crystal  space group  functional  result
Ba4Hf2RhWO12  R3, no. 146  ML-r2SCANh  volumetric mass density 8.3 g/cm^3
ordered La2In0.5Ga0.5  C2/m, no. 12  ML-r²SCAN  density of states at the Fermi energy 0.8 per eV per atom